Estimates for ideal, clean interfaces

cubic DyH2(110) grown on cubic LaZn(110) by ML-r²SCAN+rVV10 => ideal work of separation (W_sep) 1.77 J/m^2
cubic Bi2Ru2O7(111) grown on rhombohedral HgIn(10-14) by ML-r²SCAN+rVV10 => ideal work of separation (W_sep) 1.42 J/m^2
cubic CoGa(110) grown on tetragonal TeO2(110) by ML-r²SCAN+rVV10 (remark: this method failed a lab check: work of separation) => ideal work of separation (W_sep) 0.76 J/m^2
hexagonal TaSi2(10-10) grown on tetragonal Hf2Si(211) by ML-r²SCAN+rVV10 => ideal work of separation (W_sep) 3.61 J/m^2
orthorhombic Ru5Si3(110) grown on tetragonal ZnGeAs2(110) by ML-r²SCAN+rVV10 (remark: this method failed a lab check: work of separation) => ideal work of separation (W_sep) 2.61 J/m^2
P4132 Mo3Al2C(100) on I4/mmm Pt2Si(101) by ML-r²SCAN+rVV10 => ideal work of separation (W_sep) 3.26 J/m^2
cubic Rh(100) grown on cubic GaP(111)A by ML-r²SCAN+rVV10 (remark: this method failed a lab check: work of separation) => ideal work of separation (W_sep) 3.17 J/m^2
orthorhombic CaZrO3(100) grown on tetragonal Si3Ge(110) [diamond structure (100)] by ML-r²SCAN+rVV10 => ideal work of separation (W_sep) 1.57 J/m^2
cubic ThTe(110) grown on hexagonal MoN(10-10) by ML-r²SCAN+rVV10 => ideal work of separation (W_sep) 2.97 J/m^2
InSe(0001) [P-6m2] grown on trigonal Pr2O2S(0001) by ML-r²SCAN+rVV10 => ideal work of separation (W_sep) 0.5 J/m^2
Ti-ended Ti2GaC(0001) (211 MAX structure)/K(110) interface by ML-r²SCAN+rVV10 (remark: this method has passed no lab check, and failed one on pairs that react) => separation work 0.89 J/m^2
P4/nmm HfSiS(001) on R-3 ZnGeO3(0001) by ML-r²SCAN+rVV10 (remark: this method failed a lab check: work of separation) => ideal work of separation (W_sep) 0.51 J/m^2
hexagonal NiSb(10-10) grown on orthorhombic ZrGe2(021) by ML-r²SCAN+rVV10 => ideal work of separation (W_sep) 1.35 J/m^2
P63/mmc Zr2InN(0001) on R-3c AlF3(0001) by ML-r²SCAN+rVV10 (remark: this method failed a lab check: work of separation) => ideal work of separation (W_sep) 1.77 J/m^2
W(111) [Pm-3n] grown on hexagonal Ta2GaC(0001) by ML-r²SCAN+rVV10 => ideal work of separation (W_sep) 5.56 J/m^2
C2/m TaSb2(20-1) on P-421c Pd4S(110) by ML-r²SCAN+rVV10 => ideal work of separation (W_sep) 2.85 J/m^2